# Values estimated by a neural network for materials that may not exist (not calculations)

When Cd migration by the vacancy mechanism in Y6Al2Cd3S15 [R3m] (charge: 2, path: the easiest) is calculated with ML-r2SCAN on a learned potential's paths, the barrier height for migration is 0.92 eV.
We ran ML-r2SCAN on NaSiSe2 [C2/m] and found that its static εr is 7.9.
When Mg2AlAg6Ge4Rh4 [Pmmn] is calculated with ML-r2SCAN, the shear modulus G is 40.0 GPa.
When ScPdMg [P6̄2m, no. 189] is calculated with ML-r2SCAN, the unscreened plasma frequency ωp from the r²SCAN functional is 3.49 eV.
We ran ML-r2SCAN+rVV10 on molybdenum phosphide (101̄0) deposited on ditellurium pentoxide (001) (remark: this method failed a lab check) and found that its ideal work of separation is 0.86 J/m^2.
We ran ML-HSE06 + spin-orbit coupling on the InAlAs (In content 50%)/In₀.₆₂₅Al₀.₃₁₂₅Ga₀.₀₆₂₅As₀.₇₅P₀.₂₅ interface grown on InP(001) (remark: this method failed a lab check) and found that its CBM of In₀.₆₂₅Al₀.₃₁₂₅Ga₀.₀₆₂₅As₀.₇₅P₀.₂₅ relative to In₀.₅Al₀.₅As is -0.15 eV.
When BaCr2Te3 [Cmcm] is calculated with ML-HSE06, the predicted band gap is 0.00 eV.
When ZrTi2N4 [C2/c] is calculated with ML-r2SCAN, the enthalpy of formation is -1.68 eV/atom.
We ran ML-r2SCAN+rVV10 with HSE06 band edges on the zinc fluoride (110)–tungsten(110) interface and found that its n-type SBH is 1.65 eV.
We ran ML-r2SCAN on the AgHgAsO₄(100) surface [Fdd2, no. 43] and found that its surface energy σ is 0.45 J/m^2.
When C on O's site in MgS2O6Cl2 [P-3] is calculated with an ML model of the study of a defect (r2SCAN, against HSE06's band edges, with one trapped carrier's self-interaction removed) (remark: further charges may be stable), the defect formation energy at mid-gap under the most favorable growth conditions is 5.87 eV.
We ran ML-r2SCAN+rVV10 on the ordered Sn₀.₅Ge₀.₅Br₁.₅Cl₁.₅(101) surface [Pnma, no. 62] and found that its surface energy σ is 0.12 J/m^2.
We ran ML-r2SCAN+rVV10 on HfCr₆Sn₂O₂₄ [Imm2, no. 44] (remark: without LO-TO splitting) and found that its highest phonon wavenumber at q = 0 (without LO–TO splitting) is 1079 1/cm.
When LiCdPO4 [Pnma] (at 300 K) is calculated with ML-r2SCAN, the lattice thermal conductivity κ_pure of isotopically pure material is 2.52 W m-1 K-1.
We ran ML-r2SCAN on Zr₂NiPt₉ [P4/mmm, no. 123] and found that its unscreened plasma frequency is 3.32 eV.
When the PtTe/monolayer WSSe (Se side down) junction is calculated with ML-r2SCAN+rVV10, the Wad (unrelaxed) is 0.33 J/m^2.